Estimated by a model fitted to DFT

1. 4H-SiC, Au atom occupying a C site next to Au replacing a C atom: ML-predicted HSE06 (remark: shallow levels aren't counted) transition level for -2/-3 relative to the VBM 2.95 eV
2. baddeleyite-type HfO2, Se replacing an O atom next to an extra, interstitial F atom: surrogate HSE06 binding energy, neutral complex from neutral partners 1.42 eV
3. monoclinic ZrO2, Ca_Zr-V_Zr pair: surrogate HSE06 stabilization energy of the pair in Ca_Zr(-2) + v_Zr(-4) → Ca_Zr–v_Zr(-6) -1.05 eV